Estimates for ideal, clean interfaces

| formula | theory | remark | interface separation energy [J/m^2] |
|---|---|---|---|
| hafnium carbide (100)/nickel(II) sulfide (11-20) interface | ML-r2SCAN+rVV10 | - | 1.9 |
| titanium disilicide (001) (Fddd)/strontium chloride (111) interface | ML-r2SCAN+rVV10 | this method failed a lab check: work of separation | 0.88 |
| Nb3Pt(111)/palladium monotelluride (0001) interface | ML-r2SCAN+rVV10 | - | 3.8 |
| P4/mmm FePd(101) on P63/mmc Hf(10-10) | ML-r2SCAN+rVV10 | - | 4.03 |
| Im-3m W(110) on Pm-3n Nb3Au(110) | ML-r2SCAN+rVV10 | - | 5.24 |
| platinum diselenide (0001)/zirconium monosilicide (010) interface | ML-r2SCAN+rVV10 | - | 0.66 |
| iron(110)/Ca3SnO(100) interface | ML-r2SCAN+rVV10 | this method failed a lab check: work of separation | 1.13 |
| Gd2BiO2(101)/TiGa3(001) interface | ML-r2SCAN+rVV10 | - | 1.71 |